Output of a DFT surrogate (not calculations)

Calculations on BeSnF6 in R-3 with ML-HSE06 yield a predicted energy gap of 7.64 eV.
With ML-r2SCAN, we obtain for TmCdPSeS in P3 a modulus of elasticity in shear of 30.1 GPa.
With ML-HSE06, we obtain for ZnMnHfO4 in Pnma (remark: without LO-TO splitting) an ω_max(Γ) of 718 cm^-1.
Calculations on monolayer SnSe2 on Co(0001) with ML-r²SCAN+rVV10 yield an unrelaxed interfacial cleavage energy of 3.30 J/m^2.